These notes report only estimates from a machine-learned model of what the named methods would give, not calculations or measurements. Some random noise has been added.

The short answer is that the surrogate r2SCAN relaxed film-substrate work of separation for the Ba(110)/B-ended aluminium diboride-type VB2(0001) interface with H at a coverage of 1.67 ML (remark: not checked against measurements) is about 1.4 J/m2.
Applied to the Mo(110)/berlinite-type AlPO4(10-12) stack with Cl at an areal density of 12.6 nm^-2 between the layers (remark: this method failed a lab check: a work of adhesion's change between two substrates), surrogate r2SCAN+rVV10 gives the impurity-modified work of separation as 0.6 J/m².
For the pair binding energy for a single Mg atom replacing Si next to substitutional Sr on the Si site in silicon (remark: all defects neutral), the surrogate HSE06 value is 2.20 eV.
For the relaxed film-substrate work of separation for Ag(001) bonded to delafossite-type PtCoO2(01-12) with an amount of F equivalent to 0.40 ML in between (remark: this method has passed no lab check, and failed one on pairs that react), the surrogate r2SCAN+rVV10 value is 1.66 J/m².
Result for B on the Si sublattice at the junction of Ti2Pd and Si(110) (remark: an idealized interface), surrogate r2SCAN level, segregation energy (energy change on moving the dopant from inside the semiconductor to its most stable interface site): -0.94 eV.
According to surrogate HSE06, the defect-pair binding energy for the first-neighbour pair formed by the N interstitial and one Cd atom in place of a host Ti atom in tetragonal SrTiO3 (remark: all defects neutral) equals about 0.49 eV.
Q: What is the surrogate r2SCAN+rVV10 work of adhesion (energy per area to part the interface into relaxed surfaces, leaving the impurity where the energy is lower) for CoAl(110) on TiO2(101) (rutile structure) with 1.1e15 Si atoms per square centimetre where the two meet (remark: this method failed a lab check: a work of adhesion's change between two substrates)? A: about 1.4 J/m2.
Note that the surrogate HSE06 capture energy (drop in energy on adding one neutral interstitial to the neutral cluster) for one Hf atom in an interstitial position trapped by a dopant-vacancy complex of composition C4V in Ge is 6.73 eV.
According to surrogate r2SCAN, the interfacial work of separation for Ag(111) bonded to LiAlO2(100) (γ-LiAlO2 structure) with 6.2e14 atoms/cm² of H in between (remark: not checked against measurements) equals about 0.0 J/m2.
For a system consisting of Pt(001) in contact with WO3(010) (monoclinic tungsten trioxide structure) across an interface containing 1.1e15 B atoms per square centimetre (remark: not checked against measurements), the surrogate r2SCAN impurity-modified work of separation is 0.9 J/m2.
If surrogate r2SCAN is used for the Ti_i defect at the interface of Ir2Si on Ge(110) (remark: an idealized interface), the resulting interfacial segregation energy is -3.2 eV.
Applied to wurtzite GaN with an interstitial W atom sitting right next to Mg at a site normally held by Ga (remark: all defects neutral), surrogate HSE06 gives the binding energy as 3.87 eV.
[surrogate r2SCAN] The segregation energy per dopant atom for an interface between NiGe (MnP type) and Si(001) containing In substituting for Si (remark: an idealized interface) is -1.6 eV.
This section concerns a pair of adjacent defects in HfZrO4 (Pc) comprising As on the Hf sublattice and Ba on the Zr sublattice, whose neutral binding energy (referenced to the two isolated neutral defects, positive if pairing is favoured) in surrogate HSE06 is 4.6 eV.
Next is the P-on-Si substitution placed at the amorphous Lu0.8Ti0.2O1.6-on-Si(001) interface (remark: an idealized interface; a learned potential made the glass), where surrogate r2SCAN puts the solute segregation energy (energy with the dopant at its preferred interface site less that with it in the semiconductor) at -0.5 eV.
